Output of a DFT surrogate for possibly hypothetical materials.

Within ML-r2SCAN meta-GGA, Zn2Cd3Si3Sn2Sb10 (I-42d) is found to have a mean lattice thermal conductivity with one isotope of each element at 300 K by the Boltzmann equation in r2SCAN of 5.2 W/(m K). Hg5Al2S8 (I-4m2) (at 300 K) was studied in ML-r2SCAN meta-GGA, where its isotopically pure lattice thermal conductivity equals 0.47 W/(m K). TiMnZn4GeCO12 (R3, no. 146) (T = 300 K) was studied in ML-r²SCAN+U, where its isotopically pure lattice thermal conductivity equals 2.90 W/(m K). Within ML-r2SCAN meta-GGA, SrCa2O3 (Immm, no. 71) is found to have a mean lattice thermal conductivity with one isotope of each element at 300 K by the Boltzmann equation in r2SCAN of 9.0 W/(m K). Within ML-r2SCAN meta-GGA, ZnCo2O4 (Fd-3m, no. 227) is found to have a mean lattice thermal conductivity with one isotope of each element at 300 K by the Boltzmann equation in r2SCAN of 62 W/(m K). Within ML-r2SCAN meta-GGA, Ti3MoN6 (Cmc21) is found to have a mean lattice thermal conductivity with one isotope of each element at 300 K by the Boltzmann equation in r2SCAN of 4.7 W/(m K). Sr12Zr3AlAs13 (C2221, no. 20) (temperature: 300) was studied in ML-r2SCAN meta-GGA, where its mean lattice thermal conductivity with one isotope of each element at 300 K by the Boltzmann equation in r2SCAN equals 1.31 W/(m K). Ba2HfZnF10 (Cmc21, no. 36) (T = 300 K) was studied in ML-r2SCAN meta-GGA, where its isotopically pure lattice thermal conductivity equals 0.92 W/(m K).